A fitted model's guesses for possibly hypothetical materials

Be9Zn6Te5Se10 [P4/nmm] by ML-r²SCAN → electronic permittivity 6.4
crystalline Zr$_{3}$ScTa$_{4}$ gate on a-HfO$_{2}$ by ML-r²SCAN (remark: a learned potential made the glass; this method failed a lab check) → effective work function 3.6 eV
B$_{2}$AsP [Cmmm], point defect $\mathrm{V_{B}}$ by ML-HSE (remark: further charges may be stable) → transition level above valence band (+1/0) 0.3 eV
Ru(Se) alloy at 450 K by ML-r²SCAN → free energy of segregation to grain boundaries -1.3 eV